Surrogate-model predictions

ML-estimated r2SCAN+rVV10 gives a V(110)/ZnTiO3(10−14) stack (remark: this method failed a lab check: a work of adhesion's change between two substrates) a W_sep of 3.18 J/m^2.

ML-estimated r2SCAN+rVV10 gives the tetragonal NbAs(103)/orthorhombic Pd7Se4(010) interface a W_sep of 1.96 J/m^2.

ML-estimated r2SCAN+rVV10 predicts that Fm-3m NbN(100) on I-42d CdSnAs2(110) (remark: this method failed a lab check: work of separation) has a W_sep of 1.19 J/m^2.

ML-estimated r2SCAN+rVV10 predicts that Pm-3m CoGa(111) on Fm-3m Co(111) has a W_sep of 4.02 J/m^2.